Surrogate-model predictions

1. P-6m2 WN(0001) on P63mc CdS(0001)A: ML-r2SCAN+rVV10 (remark: this method failed a lab check: work of separation) work of separation per unit area 2.6 J/m^2